Properties predicted by machine learning for known or invented materials.

Within ML-r2SCAN+rVV10, Pt(111) on LaGaO3(010) (orthorhombic perovskite structure) (remark: this method failed a lab check) is found to have an interfacial work of adhesion (bounded above by 2γ of the metal) of 1.9 J m⁻².
Within ML-DFT-r2SCAN, CrCo₂Ni in P4/mmm, #123 is found to have a small-sphere absorption in water over the 400–700 nm range of 8.3 μm²/μm³.
LaPoI in Pmmn, #59 was studied in ML-r2SCAN+rVV10 shifted to the HSE06 gap, where its E_onset (direct absorption, α = 10/μm) equals 2.7 eV.
K₄Al₃Si₃Te₁₂ in P4̄3n, #218 was studied in ML-DFT-r2SCAN, where its E_coh per atom equals 3.2 eV atom⁻¹.
Within ML-DFT-r2SCAN, Ag₅In₃ in C2/c, #15 is found to have an E_coh per atom of 2.7 eV atom⁻¹.
BiMnAlO6 in P-31c was studied in ML-r2SCAN+U and HSE06, where its optical anisotropy Δn equals 0.16.
Cu2ZrAl in I-43m was studied in ML-DFT-r2SCAN, where its √⟨v_F²⟩ equals 6.1 ×10⁵ m/s.
Within ML-DFT-HSE06, a (111̄) slab of aluminum fluoride oxide in P2₁/c, #14 (from the bulk band edges) is found to have an electron affinity (EA) of 2.6 eV.